Values estimated by a neural network for real and hypothetical materials (not simulated directly)

orthorhombic Ir₃V₂Si (space group No. 65), (131)-oriented surface; ML-r²SCAN; E_vac − EF: 4.8 eV
trigonal Zr₆Ir₂N (space group No. 162), (31̄2̄1)-oriented surface; ML-r²SCAN; E_vac − EF: 3.6 eV
tetragonal Be₃Ga₆Ir₂Rh (space group No. 82), (101)-oriented surface; ML-r²SCAN; E_vac − EF: 4.5 eV
orthorhombic Ta₃C₂ (space group No. 70), (001)-oriented surface; ML-r²SCAN; E_vac − EF: 3.7 eV
Li10Ge12Rh5 (space group I213), (100) surface; ML-r²SCAN; E_vac − EF: 3.7 eV
LaIrGe3 (space group I4mm), (100) surface; ML-r²SCAN; E_vac − EF: 4.1 eV
tetragonal LiBi₄Al₃ (space group No. 139), (112)-oriented surface; ML-r²SCAN; E_vac − EF: 4.1 eV
NbFe4Ir (space group F-43m), (100) surface; ML-r²SCAN; E_vac − EF: 4.3 eV